These calculated values have been blurred a little, so none is exact

- m-hafnium oxide, defect pair of a Ba substitutional on Hf and a Zr substitutional on Hf: approximate HSE06 (remark: the host may rearrange around Ba_Hf–Zr_Hf(0); the host may rearrange around Ba_Hf(0)) binding energy of the complex (Ba_Hf⁰ + Zr_Hf⁰ → (Ba_Hf-Zr_Hf)⁰, positive means attraction) -0.25 eV